Estimates for ideal, clean interfaces

Compound  Method  Interface separation energy [J m⁻²]
Fd-3m YPt2(111) on Pm-3m HfRu(111)  ML-estimated r²SCAN+rVV10  3.8
Pm-3m RbGeI3(100) on P4/nmm PbBrF(001)  ML-estimated r²SCAN+rVV10  0.2